Values estimated by a neural network for materials that may not exist (not calculations).

With ML-r²SCAN, we obtain for rhombohedral Ca3Sc4O9 in R3 (remark: without LO-TO splitting) a highest-frequency Γ mode without LO–TO splitting of 695 cm-1.

Calculations on trigonal Rb3Fe2NbO9 in P-3m1 with ML-r2SCAN+U (remark: without LO-TO splitting) yield a highest-frequency Γ mode without LO–TO splitting of 679 cm-1.

Calculations on rhombohedral caesium hexafluoroantimonate in R-3 with ML-r²SCAN (remark: without LO-TO splitting) yield a highest-frequency Γ mode without LO–TO splitting of 635 cm-1.

Calculations on Pt5Zn3 in Pbam with ML-r²SCAN (remark: without LO-TO splitting) yield a highest-frequency Γ mode without LO–TO splitting of 229 cm-1.